Estimates for ideal, clean interfaces

According to estimated r2SCAN+rVV10, Ti$_{3}$InN(110) [Pm-3m] on TiN(100) [Fm-3m] has a work of separation (WoS) of 3.58 J m-2. According to estimated r2SCAN+rVV10, Ga$_{2}$O$_{3}$(01-12) [R-3c] on Sr$_{2}$Ge(001) [Pnma] has a work of separation (WoS) of 1.46 J m-2. According to estimated r2SCAN+rVV10, Ca(110) [Fm-3m] on Mg$_{2}$GeO$_{4}$(110) [Fd-3m] (remark: this method failed a lab check: work of separation) has a work of separation (WoS) of 2.92 J m-2. According to estimated r2SCAN+rVV10, NiAl(111) [Pm-3m] on Ni$_{3}$Si(100) [Pm-3m] has a work of separation (WoS) of 4.35 J m-2.